Estimated by a model fitted to DFT

wurtzite gallium(III) nitride, pair made of a substitutional Te impurity at the N site and a substitutional Hf impurity at the Ga site by ML-HSE06 => E_bind (positive = bound) for EF = Ev + Eg/2 -0.57 eV
silicon-I, pair made of an interstitial O atom and an interstitial Co atom by estimated HSE06 => E_bind (positive = bound) for Co_{i}• + O_{i}× → (Co_{i}–O_{i})• 0.41 eV